Calculated results with some random noise added

Task: estimate the approximate HSE06 result for a N dopant on an O site adjacent to F in an interstitial position (N_O–F_i) in monoclinic HfO2 (remark: N_O–F_i(+4) can rearrange into a lower defect; the host may rearrange around N_O–F_i(+4); N_O–F_i(+3) can rearrange into a lower defect; the host may rearrange around N_O–F_i(+3); N_O–F_i can rearrange into a lower defect).
Answer: (3+/4+) level relative to the valence band maximum 0.83 eV